Machine-learning estimates, not calculations

1. IrGe(011) [Pnma]/FeNi(001) [P4/mmm]: ML-r²SCAN+rVV10 work of separation 3.52 J/m2
2. boron suboxide (01-12) [R-3m]/KLaO2(10-14) [R-3m]: ML-r²SCAN+rVV10 work of separation 1.53 J/m2
3. Y5Ge3(10-10) [P63/mcm]/Hf3Si2(110) [P4/mbm]: ML-r²SCAN+rVV10 work of separation 3.16 J/m2
4. copper(110) [Fm-3m]/indium monoselenide (0001) [P-6m2]: ML-r²SCAN+rVV10 (remark: this method failed a lab check: work of separation) work of separation 0.93 J/m2